Predictions of a model fitted to DFT for known or invented materials.

Ca2GeSe4 (space group #62)
functional: ML-HSE
predicted bandgap: 2.8 eV

Cs4Sr5MnH12Br2N11 (space group #84)
functional: ML-HSE
predicted bandgap: 2.3 eV

Gd2GeAu2O8 (space group #14)
functional: ML-HSE
predicted bandgap: 3.4 eV

CsV2O4(IO3)3 (space group #46)
functional: ML-HSE
predicted bandgap: 3.0 eV

MgC2O4·2H2O (space group #15)
functional: ML-HSE
predicted bandgap: 5.5 eV

Bi6MoO9F6 (space group C2/m)
functional: ML-HSE
predicted bandgap: 3.3 eV

In2AlAsSe3 (space group Cm)
functional: ML-HSE
predicted bandgap: 1.2 eV

HoMgTlSiSe5 (space group #147)
functional: ML-HSE
remark: 4f levels left out
predicted bandgap: 2.7 eV

Sr2HoSbO6 (space group P21/c)
functional: ML-GW (G0W0@r2SCAN)
remark: 4f levels left out
predicted bandgap: 6.5 eV

BaTh3SiN3 (space group Pm-3m)
functional: ML-HSEsol
predicted bandgap: 0.0 eV

NaTbGeO4 (space group #62)
functional: ML-HSE
remark: 4f levels left out
predicted bandgap: 5.5 eV

Er2ZrO5 (space group #15)
functional: ML-HSE
remark: 4f levels left out
predicted bandgap: 5.6 eV

Ir2Al (space group #62)
functional: ML-HSE
predicted bandgap: 0.0 eV

HfC3O8 (space group #36)
functional: ML-HSE
predicted bandgap: 5.9 eV

Ba4La2Al2Os2S12O3 (space group #35)
functional: ML-HSE
predicted bandgap: 1.6 eV

Ba2Sr2Ca2GeTe8Pb (space group #146)
functional: ML-HSE
predicted bandgap: 2.2 eV